Machine-learning estimates for materials that may not exist.

1. amorphous As53Zn30Si11In6 oxide: ML-r²SCAN (remark: a learned potential made the glass) total dielectric constant (electronic + ionic) 9.3
2. Ba3 F20 H4 Sr1 in P4/n, tetragonal: ML-r²SCAN effective mass of holes 16.8 m_e
3. Bi1 S6 Sc1 Y2 in Ibca, orthorhombic: ML-r²SCAN effective mass of holes 0.97 m_e
4. Cu(001) deposited on VC(110): ML-r2SCAN+rVV10 (remark: this method failed a lab check) interface separation energy 3.65 J/m2